Values estimated by a neural network for possibly hypothetical materials

At the ML-r2SCAN level, Zr2Rh2Ca (Cmmm) shows a plasma energy of 3.67 eV.

At the ML-r2SCAN level, Y3Zn2Ir5Ru2Rh8 (Cmcm) shows a K0 of 217 GPa.

According to ML-r2SCAN, InPt2 (Pnnm) has an average linear thermal expansion coefficient at room temperature of 11.1 ppm/K.

According to ML-r²SCAN+D4, RuAl2O5 (Pnnm) has an elastic shear modulus of 88 GPa.

At the ML-r²SCAN+rVV10 with HSE06 band edges level, the tetragonal BiOCl (001)/cubic InP (111)A heterojunction, lattice match 3 shows a hole barrier from BiOCl into InP of -3.24 eV.

According to ML-r²SCAN+U, HfCS4N2F10 (R-3m) (remark: without LO-TO splitting) has an ω_max(Γ) of 1629 cm-1.

At the ML-r²SCAN+rVV10 level, monolayer phosphorene on Zr(0001) shows a rigid work of separation of 5.20 J/m².

According to ML-r²SCAN+rVV10, SmRbCs6Po2Se3 (R3) (remark: 4f levels left out) has a predicted band gap of 2.27 eV.

According to ML-r2SCAN, Ba5GaRh2O11 (Pnma) has a mh* of 9.0 m₀.

At the ML-r2SCAN level, Y5ZrAs6 (C2/m) shows a plasma energy of 3.26 eV.

According to ML-r²SCAN with HSE06's shift, a-Ge18Te25Se50S7 (remark: a learned potential made the glass; this method failed a lab check) has a predicted optical band gap (Tauc) of 1.21 eV.

According to ML-r²SCAN+rVV10, a (10-10)-oriented Ti5Ge3C surface (P6_3/mcm) has a workfunction of 4.66 eV.

At the ML-PBEsol level, CdNi4Yb (F-43m) shows a bulk resistivity at room temperature of 12.5 uOhm cm.

According to ML-r²SCAN+rVV10 with HSE06 band edges, monolayer SnSe on Co(10-10) (remark: this method failed a lab check) has a barrier height ΦBn of 0.52 eV.

According to ML-r²SCAN+rVV10, a tetragonal LiOH (001)/trigonal BaMg2P2 (0001) stack (remark: this method failed a lab check) has an ideal work of separation (W_sep) of 0.61 J/m².

At the ML-HSE06 with spin-orbit coupling where it matters, over all directions level, BaCaC2O6 (C2/c) shows an effective mass of electrons of 1.19 m₀.

At the ML-r²SCAN+rVV10 level, a-Sb5B46Te42S7 (remark: a learned potential made the glass) shows an elastic modulus of 40.4 GPa.

According to ML-r2SCAN, crystalline TaN on amorphous ZrO2 with 7 O/nm² between them (remark: a learned potential made the glass) has an unrelaxed work of adhesion of 3.88 J/m².

According to ML-r²SCAN and r²SCAN+rVV10, Li2MgZnP2 (I-42d) has an electronic contribution to the dielectric constant of 7.65.

At the ML-r2SCAN level, amorphous Fe71Zr14Co15 (remark: a learned potential made the glass) shows a volumetric mass density of 7.66 g/cm³.

According to ML-HSE06 + spin-orbit coupling, Cd0.9375Mg0.0625S0.875Te0.125/Zn0.1875Cd0.8125S0.375Se0.625 on ZnS0.125Te0.875(001) (remark: this method failed a lab check) has an electron barrier from Cd0.9375Mg0.0625S0.875Te0.125 into Zn0.1875Cd0.8125S0.375Se0.625 of -0.05 eV.

According to ML-r2SCAN, V5NbLa2Ge3B8 (I4/mmm) has a K0 of 157 GPa.

According to ML-r2SCAN, a (0 1 1)-oriented Nb2Hf3Ge4 surface (P2_1/c) has a specific surface energy of 1.95 J/m².

According to ML-r2SCAN, amorphous Zr76In24 alloy (remark: a learned potential made the glass) has a formation energy E_f of -0.08 eV atom⁻¹.

According to ML-r2SCAN, SnFe2Zn2Na2O8 (I4/mmm) (T/K = 300) has an isotopically pure κph of 6.8 W/m-K.

At the ML-HSE06 + spin-orbit coupling level, GaAs/Al0.4375Ga0.5625As0.8125P0.1875 on Si(001) (remark: this method failed a lab check) shows a hole barrier from GaAs into Al0.4375Ga0.5625As0.8125P0.1875 of 0.36 eV.

According to ML-r2SCAN, a (1 1 6)-oriented Ir4CuCo3Fe10Y4 surface (I4/mmm) has a workfunction of 3.84 eV.

According to ML-HSE06, a cobalt-for-aluminum substitution in Al3InP4 (P-43m) (remark: further charges may be stable) has an acceptor ionization energy (0/−1) of 0.43 eV.

At the ML-r²SCAN+rVV10 level, Cs5I2Cl3 (C2/m) shows a K0 of 12.9 GPa.

At the ML-r²SCAN+rVV10 level, I41/amd ZrSiO4(110) on P42/mnm Bi2MgO6(110) (remark: this method failed a lab check) shows an ideal work of separation (W_sep) of 1.56 J/m².

According to ML-r²SCAN+rVV10, a tetragonal YSi2 (001)/tetragonal TiH2 (101) stack (remark: this method failed a lab check) has an ideal work of separation (W_sep) of 1.87 J/m².

At the ML-RPBE level, the (110) surface of CaBe(CO3)2 (C2/c) shows an E_ads(C) from RPBE of 4.80 eV.